Approximate values from a learned model for materials that may not exist (not calculations).

With ML-r²SCAN with HSE06 band edges, we obtain for LaTe on 6H-SiC(000-1) (remark: this method failed a lab check) an n-type barrier height of 2.40 eV.
With ML-r²SCAN, quasi-harmonic to first order, we obtain for AlV3C2 in No. 194 a mean linear thermal expansion coefficient at room temperature from r2SCAN of 6.7 ×10⁻⁶ K⁻¹.
Calculations on a (100)-oriented surface of PdKCsH2 in No. 107 with ML-r²SCAN+rVV10 yield a surface energy σ of 0.31 J/m2.
With ML-r2SCAN, we obtain for Zr7Ga3Ge6Pd14 in No. 156 a shear modulus of 59 GPa.